These calculated values have been blurred a little, so none is exact

crystal & space group & case & functional & remark & result \\
\hline
HfO2 & Pca21 & Hf monovacancy immediately neighbouring one F atom in place of a host O atom & approximate HSE06 & F_O–v_Hf(-5) may not be converged; F_O–v_Hf can rearrange into a lower defect; v_Hf(-4) may not be converged; v_Hf can rearrange into a lower defect & Fermi-level-dependent binding energy at the conduction band's bottom 0.77 eV \\
β-Ga2O3 & C2/m & H_i defect and a single Sn atom replacing Ga on neighbouring sites & approximate HSE06 & - & binding energy (Fermi level at mid-gap) -0.33 eV \\